According to ML-HSE06 + SOC, the germanium/In$_{0.25}$Al$_{0.1875}$Ga$_{0.5625}$As$_{0.5}$Sb$_{0.5}$ heterojunction, pseudomorphic on In$_{0.25}$Ga$_{0.75}$As(110) (remark: this method failed a lab check) has a valence-band offset (Ge minus In$_{0.25}$Al$_{0.1875}$Ga$_{0.5625}$As$_{0.5}$Sb$_{0.5}$) of 0.1 eV.

According to ML-HSE06 + SOC, In0.5625Ga0.4375As/InAs0.8125Sb0.1875 on GaSb(001) (remark: this method failed a lab check) has a valence-band offset (In$_{0.5625}$Ga$_{0.4375}$As minus InAs$_{0.8125}$Sb$_{0.1875}$) of -0.1 eV.

According to ML-HSE06 + SOC, Al0.125Ga0.875As0.5Sb0.5/In0.4375Al0.4375Ga0.125P on GaAs(001) (remark: this method failed a lab check) has a valence-band offset (Al$_{0.125}$Ga$_{0.875}$As$_{0.5}$Sb$_{0.5}$ minus In$_{0.4375}$Al$_{0.4375}$Ga$_{0.125}$P) of 1.3 eV.

At the ML-HSE06 + SOC level, the In$_{0.375}$Ga$_{0.625}$As$_{0.3125}$P$_{0.6875}$/indium arsenide heterojunction, pseudomorphic on GaAs(001) (remark: this method failed a lab check) shows a valence-band offset (In$_{0.375}$Ga$_{0.625}$As$_{0.3125}$P$_{0.6875}$ minus InAs) of -0.6 eV.

At the ML-HSE06 + SOC level, Al0.25Ga0.75N/Mg0.375Zn0.625O on ZnO(10−10) (remark: this method failed a lab check) shows a valence-band offset (Al$_{0.25}$Ga$_{0.75}$N minus Mg$_{0.375}$Zn$_{0.625}$O) of 0.2 eV.

According to ML-HSE06 + SOC, the InAlAs (In fraction 0.375)/Al$_{0.75}$Ga$_{0.25}$As$_{0.5}$Sb$_{0.5}$ heterojunction, pseudomorphic on AlSb(110) (remark: this method failed a lab check) has a valence-band offset (In$_{0.375}$Al$_{0.625}$As minus Al$_{0.75}$Ga$_{0.25}$As$_{0.5}$Sb$_{0.5}$) of -0.2 eV.

At the ML-HSE06 + SOC level, In0.75Ga0.25As0.9375Sb0.0625/In0.5625Al0.4375P on GaAs0.375Sb0.625(001) (remark: this method failed a lab check) shows a valence-band offset (In$_{0.75}$Ga$_{0.25}$As$_{0.9375}$Sb$_{0.0625}$ minus In$_{0.5625}$Al$_{0.4375}$P) of 0.6 eV.

According to ML-HSE06 + SOC, the cadmium sulfide/GaAsSb (Sb fraction 0.5) heterojunction, pseudomorphic on InP(001) (remark: this method failed a lab check) has a valence-band offset (CdS minus GaAs$_{0.5}$Sb$_{0.5}$) of -1.8 eV.

At the ML-HSE06 + SOC level, the CdMgTe (Cd fraction 0.125)/CdMgTe (Cd fraction 0.5) heterojunction, pseudomorphic on Zn$_{0.125}$Cd$_{0.875}$Te(001) (remark: this method failed a lab check) shows a valence-band offset (Cd$_{0.125}$Mg$_{0.875}$Te minus Cd$_{0.5}$Mg$_{0.5}$Te) of -0.3 eV.

At the ML-HSE06 + SOC level, the Al$_{0.5625}$Ga$_{0.4375}$As$_{0.0625}$Sb$_{0.9375}$/In$_{0.9375}$Al$_{0.0625}$As$_{0.1875}$P$_{0.8125}$ heterojunction, pseudomorphic on InP(001) (remark: this method failed a lab check) shows a valence-band offset (Al$_{0.5625}$Ga$_{0.4375}$As$_{0.0625}$Sb$_{0.9375}$ minus In$_{0.9375}$Al$_{0.0625}$As$_{0.1875}$P$_{0.8125}$) of 1.0 eV.

At the ML-HSE06 + SOC level, the Al$_{0.1875}$Ga$_{0.8125}$As$_{0.1875}$P$_{0.8125}$/GaAs$_{0.125}$P$_{0.625}$Sb$_{0.25}$ heterojunction, pseudomorphic on GaAs(001) (remark: this method failed a lab check) shows a valence-band offset (Al$_{0.1875}$Ga$_{0.8125}$As$_{0.1875}$P$_{0.8125}$ minus GaAs$_{0.125}$P$_{0.625}$Sb$_{0.25}$) of -0.4 eV.

According to ML-HSE06 + SOC, the GeSn (Sn fraction 0.125)/ZnCdS (Zn fraction 0.125) heterojunction, pseudomorphic on Si$_{0.25}$Ge$_{0.75}$(001) (remark: this method failed a lab check) has a valence-band offset (Ge$_{0.875}$Sn$_{0.125}$ minus Zn$_{0.125}$Cd$_{0.875}$S) of 2.1 eV.

According to ML-HSE06 + SOC, the AlGaN (Al fraction 0.125)/Mg$_{0.125}$Cd$_{0.125}$Zn$_{0.75}$O heterojunction, pseudomorphic on Al$_{0.5}$Ga$_{0.5}$N(10$\bar{1}$0) (remark: this method failed a lab check) has a valence-band offset (Al$_{0.125}$Ga$_{0.875}$N minus Mg$_{0.125}$Cd$_{0.125}$Zn$_{0.75}$O) of -0.1 eV.

According to ML-HSE06 + SOC, the InGaAs (In fraction 0.25)/In$_{0.4375}$Ga$_{0.5625}$As$_{0.1875}$P$_{0.8125}$ heterojunction, pseudomorphic on GaAs(001) (remark: this method failed a lab check) has a valence-band offset (In$_{0.25}$Ga$_{0.75}$As minus In$_{0.4375}$Ga$_{0.5625}$As$_{0.1875}$P$_{0.8125}$) of 0.4 eV.

According to ML-HSE06 + SOC, In0.25Ga0.75As0.4375P0.5625/Al0.5Ga0.5As0.875P0.125 on Si0.3125Ge0.6875(001) (remark: this method failed a lab check) has a valence-band offset (In$_{0.25}$Ga$_{0.75}$As$_{0.4375}$P$_{0.5625}$ minus Al$_{0.5}$Ga$_{0.5}$As$_{0.875}$P$_{0.125}$) of 0.1 eV.

At the ML-HSE06 + SOC level, the InGaAs (In fraction 0.8125)/In$_{0.625}$Al$_{0.375}$As$_{0.25}$P$_{0.75}$ heterojunction, pseudomorphic on InAs(001) (remark: this method failed a lab check) shows a valence-band offset (In$_{0.8125}$Ga$_{0.1875}$As minus In$_{0.625}$Al$_{0.375}$As$_{0.25}$P$_{0.75}$) of 0.3 eV.

At the ML-HSE06 + SOC level, the aluminum nitride/In$_{0.125}$Al$_{0.5625}$Ga$_{0.3125}$N heterojunction, pseudomorphic on GaN(10$\bar{1}$0) (remark: this method failed a lab check) shows a valence-band offset (AlN minus In$_{0.125}$Al$_{0.5625}$Ga$_{0.3125}$N) of -0.4 eV.

According to ML-HSE06 + SOC, the SiGe (Ge fraction 0.75)/SiGe (Ge fraction 0.40625) heterojunction, pseudomorphic on Si$_{0.75}$Ge$_{0.25}$(001) (remark: this method failed a lab check) has a valence-band offset (Si$_{0.25}$Ge$_{0.75}$ minus Si$_{0.59375}$Ge$_{0.40625}$) of 0.4 eV.

According to ML-HSE06 + SOC, the cadmium oxide/gallium nitride heterojunction, pseudomorphic on AlN(0001) (remark: this method failed a lab check) has a valence-band offset (CdO minus GaN) of 0.5 eV.

At the ML-HSE06 + SOC level, GaSb/InAs0.5625P0.4375 on InP(001) (remark: this method failed a lab check) shows a valence-band offset (GaSb minus InAs$_{0.5625}$P$_{0.4375}$) of 0.9 eV.

At the ML-HSE06 + SOC level, Si0.1875Ge0.8125/Si0.375Ge0.625 on Si(001) (remark: this method failed a lab check) shows a valence-band offset (Si$_{0.1875}$Ge$_{0.8125}$ minus Si$_{0.375}$Ge$_{0.625}$) of 0.2 eV.

At the ML-HSE06 + SOC level, the In$_{0.1875}$Ga$_{0.8125}$As$_{0.5625}$P$_{0.4375}$/aluminum phosphide heterojunction, pseudomorphic on InP$_{0.9375}$Sb$_{0.0625}$(110) (remark: this method failed a lab check) shows a valence-band offset (In$_{0.1875}$Ga$_{0.8125}$As$_{0.5625}$P$_{0.4375}$ minus AlP) of 0.6 eV.

At the ML-HSE06 + SOC level, the GaAsSb (Sb fraction 0.5625)/In$_{0.3125}$Al$_{0.6875}$As$_{0.75}$P$_{0.25}$ heterojunction, pseudomorphic on InP(001) (remark: this method failed a lab check) shows a valence-band offset (GaAs$_{0.4375}$Sb$_{0.5625}$ minus In$_{0.3125}$Al$_{0.6875}$As$_{0.75}$P$_{0.25}$) of 0.8 eV.

At the ML-HSE06 + SOC level, the InGaAs (In fraction 0.25)/InAlAs (In fraction 0.4375) heterojunction, pseudomorphic on GaAs$_{0.5625}$Sb$_{0.4375}$(001) (remark: this method failed a lab check) shows a valence-band offset (In$_{0.25}$Ga$_{0.75}$As minus In$_{0.4375}$Al$_{0.5625}$As) of 0.4 eV.